Machine-learning estimates, not calculations

At the ML-estimated r²SCAN+rVV10 level, Fd-3m YRh2(100) on Fm-3m ThP(100) shows a work of separation W_sep of 2.6 J m-2.
According to ML-estimated r²SCAN+rVV10, the Pm-3m VRh3 (100)/Pm-3m ThTe (110) interface has a work of separation W_sep of 3.35 J m-2.
At the ML-estimated r²SCAN+rVV10 level, the P6_3/mmc Nb2GaC (0001)/Fd-3m Ge (111) interface (remark: this method failed a lab check: work of separation) shows a work of separation W_sep of 3.37 J m-2.
According to ML-estimated r²SCAN+rVV10, the I4/mmm K2HgO2 (001)/P6_3/mmc LaSeF (10-10) interface has a work of separation W_sep of 0.28 J m-2.
At the ML-estimated r²SCAN+rVV10 level, P63/mcm Hf5Ge3(0001) on I4/mmm Ba2ZnN2(101) (remark: this method failed a lab check: work of separation) shows a work of separation W_sep of 2.23 J m-2.
According to ML-estimated r²SCAN+rVV10, the Pm-3m MgAu (111)/P6_3/mmc Mg (0001) interface has a work of separation W_sep of 1.88 J m-2.
According to ML-estimated r²SCAN+rVV10, Pm-3m RuAl(110) on Pnma YFeO3(100) (remark: this method failed a lab check: work of separation) has a work of separation W_sep of 2.35 J m-2.
At the ML-estimated r²SCAN+rVV10 level, the Pnma SrNbO3 (010)/P6_3/mmc Nb2GaC (0001) interface shows a work of separation W_sep of 2.94 J m-2.